Estimates, from a fitted model

For each compound: ML-estimated bandgap [eV]; ML-estimated Debye temperature [K]; ML-estimated T_m [K]; ML-estimated shear modulus [GPa]
C₀.₉₈B₀.₀₂ | 4.46, 1903, 2200, 414
CaSe₄SnZn | 1.95, 205, 1200, 16.3
As₃BIn₂O₁₂ | 4.25, 365, 1300, 31.3
Ba₃N₁.₉Bi₀.₁ | 0.84, 165, 1200, 14.3
Cs₂SnBr₀.₉₉Cl₅.₀₁ (Fm3̄m, no. 225) | 4.15, 129, 790, 5.8
InAg1.75Sb5.75Se10.12Te0.88 | 0.89, 175, 820, 15.3
CaZrO₀.₅S₂.₅ | 2.41, 356, 1700, 40.3
INd₃O₈Si₂ | 4.86, 383, 1900, 50
TbI0.6Br2.4 | 3.98, 134, 1100, 8.7
Lu₂Se₃ (lutetium(III) selenide) | 2.41, 216, 2000, 28.7
HO₆Sr | 3.34, 298, 620, 14.2
CaSc₀.₆Mg₁.₄Bi₂ | 0.16, 223, 1300, 27.5
CdLi₂Se₄Si (Pc, no. 7) | 2.85, 234, 1100, 15.6
Ca₂Cl₂GeO₃ | 5.47, 353, 1400, 25.7
Al₀.₆₃In₀.₃₇As₀.₇₅Sb₀.₂₅ | 1.49, 296, 1300, 33.3
ScNi₀.₉₆Co₀.₀₄Sb | 0.29, 397, 1700, 63
CsSi₀.₇₇Sb₁.₂₃O₆ | 3.93, 368, 1500, 45.8
Cd₀.₁₅Hg₀.₈₅S | 1.30, 160, 1000, 15.4
CsLaS₃Zn | 3.54, 204, 1400, 16.0
In₆MoO₁₂ (R3̄, no. 148) | 3.13, 415, 1700, 65
K9Yb13Se24 | 1.81, 194, 1500, 20.2
RbZrHfTe5 | 0.35, 152, 1400, 15.1
In₀.₄Ga₁.₆S₃ | 3.07, 282, 1300, 22.1
Li₂O₆SeW | 4.36, 332, 950, 26.9
Ca₃O₂₃Si₄Ta₆ | 4.24, 459, 1800, 71
BMnNaO₃ | 3.99, 502, 1400, 40.0
GdOSe₂Y | 2.11, 259, 1800, 37.3
Ge₀.₀₃TePb₀.₉₇ | 0.30, 169, 1200, 23.3
LuO₁₄Sb₅ | 3.72, 446, 1600, 72
AsK₃Nb₂S₁₁ (Cc, no. 9) | 2.05, 224, 920, 11.3
Ba₅FFe₃O₉ | 2.50, 328, 1800, 36.3
AsInSnTe | 0.19, 179, 890, 18.9